# Output of a DFT surrogate for possibly hypothetical materials (not simulated directly)

La8Ge5P in I-4 | ML-DFT-r2SCAN | interband ε2 at 1.25 eV 19
monoclinic Sc4Ti3Nb9Cr8Ni24 in C2/m | ML-DFT-r2SCAN | interband ε2 at 1.25 eV 41
orthorhombic Zr2TlZnGa2Co2 in Pnnm | ML-DFT-r2SCAN | interband ε2 at 1.25 eV 28
monoclinic Sc8Al4CoCu3Pd4 in C2 | ML-DFT-r2SCAN | interband ε2 at 1.25 eV 29
orthorhombic Fe2Pt4SnSi in Amm2 | ML-DFT-r2SCAN | interband ε2 at 1.25 eV 28
rhombohedral Ta3Mn3Al2In2Ni6 in R3m | ML-DFT-r2SCAN | interband ε2 at 1.25 eV 28
monoclinic Mn2PdTe4 in C2/m | ML-DFT-r2SCAN | interband ε2 at 1.25 eV 25
tetragonal Ti9ZnGe2 in I4/mmm | ML-DFT-r2SCAN | interband ε2 at 1.25 eV 34
Sc3Pd4Ge4 in Immm | ML-DFT-r2SCAN | interband ε2 at 1.25 eV 21
rhombohedral Ti2Se2B in R-3m | ML-DFT-r2SCAN | interband ε2 at 1.25 eV 11
rhombohedral La3Ni7In2 in R-3 | ML-DFT-r2SCAN | interband ε2 at 1.25 eV 34
orthorhombic MgCo5B3 in Cmcm | ML-DFT-r2SCAN | interband ε2 at 1.25 eV 31
tetragonal CuRh6Pd in P4/mmm | ML-DFT-r2SCAN | interband ε2 at 1.25 eV 60
tetragonal BaIr2Ga2B in P4/mmm | ML-DFT-r2SCAN | interband ε2 at 1.25 eV 17
tetragonal VW2Co5 in I4/mmm | ML-DFT-r2SCAN | interband ε2 at 1.25 eV 42
Pd8Cu3 in C2/m | ML-DFT-r2SCAN | interband ε2 at 1.25 eV 37
rhombohedral CaCu9In2 in R-3m | ML-DFT-r2SCAN | interband ε2 at 1.25 eV 28
tetragonal Pt5Cu in P4/mmm | ML-DFT-r2SCAN | interband ε2 at 1.25 eV 36
TaRuRhPt in Cm | ML-DFT-r2SCAN | interband ε2 at 1.25 eV 33
orthorhombic Ca6Pt5Zn in Cmmm | ML-DFT-r2SCAN | interband ε2 at 1.25 eV 47
monoclinic LaPt2B2 in P21/m | ML-DFT-r2SCAN | interband ε2 at 1.25 eV 22
cubic BaSc3Cu in Pm-3m | ML-DFT-r2SCAN | interband ε2 at 1.25 eV 24
tetragonal SrAu3Si in P4/nmm | ML-DFT-r2SCAN | interband ε2 at 1.25 eV 20
tetragonal Ta6CMn in I4/mmm | ML-DFT-r2SCAN | interband ε2 at 1.25 eV 29